Surrogate-model predictions for possibly hypothetical materials (not simulated directly).

Q: What does ML-r²SCAN give for Y2Zn3Ag3IrAu3 (F-43m)?
A: The ΔE_f is -0.4 eV/atom.

Task: estimate the ML-r²SCAN with HSE06's shift result for a-Hf₀.₆₆Zr₀.₂₇Y₀.₀₇OxNy (N/(N+O) = 0.5) (remark: a learned potential made the glass; this method failed a lab check).
Answer: estimated Tauc gap energy E_T 3.1 eV

Task: estimate the ML-r²SCAN with HSE06 band edges result for a nitrogen-site vacancy in InAlN₂ (#26) (remark: further charges may be stable).
Answer: charge-state transition level (0/−) referenced to the VBM 2.8 eV

Q: What does ML-r²SCAN+rVV10 give for a B2 TbMg (110)/orthorhombic Ta₃N₅ (110) junction (remark: this method failed a lab check)?
A: The work per unit area to separate the interface into two free surfaces is 2.7 J/m^2.

Q: What does ML-r²SCAN give for Nb₅ZnRh₂ (#115)?
A: The ΔE_f is -0.3 eV/atom.

Q: What does ML-r²SCAN give for LiGa₁₀CuS₁₆ (#169)?
A: The estimated band gap is 1.6 eV.

Task: estimate the ML-r²SCAN result for Mg₂Ti₅Te₈Pd₂₈Au (#111).
Answer: intraband plasma frequency 2.3 eV

Task: estimate the ML-r²SCAN+rVV10 result for Ga₅P₁₂O₅ (#4).
Answer: ΔE_f -0.9 eV/atom

Q: What does ML-r²SCAN give for Co2In3 (P63/mmc) (remark: without LO-TO splitting)?
A: The highest optical phonon frequency at Γ is 228 cm⁻¹.

Q: What does ML-r²SCAN give for Y2Ir5Ga4 (Fmmm)?
A: The G is 68 GPa.

Task: estimate the ML-r²SCAN result for amorphous SiO2/HfO2 with an oxide layer of 50% Ra and 50% Ga (remark: a learned potential made the glass; this method failed a lab check; the HfO2 is largely crystalline).
Answer: threshold-voltage change (ΔV_TH) -0.67 V

Task: estimate the ML-r²SCAN+rVV10 result for the 1T-TaS₂/ML BiOBr junction.
Answer: unrelaxed interfacial cleavage energy 0.2 J/m^2

Task: estimate the ML-r²SCAN result for the (130) surface of Sc3AuO (Imma).
Answer: surface formation energy 1.7 J/m^2

Task: estimate the ML-r²SCAN+rVV10 with HSE06 band edges result for Ir(111) on SrHfO3(001) (orthorhombic perovskite structure).
Answer: Schottky barrier Φ_n 2.6 eV

Q: What does ML-HSE give for Li₂PdRh₂O₆ (#12)?
A: The estimated band gap is 2.4 eV.

Q: What does ML-r²SCANh give for Li₂Al₃Si₄As₈P (#111) (remark: without LO-TO splitting)?
A: The highest optical phonon frequency at Γ is 480 cm⁻¹.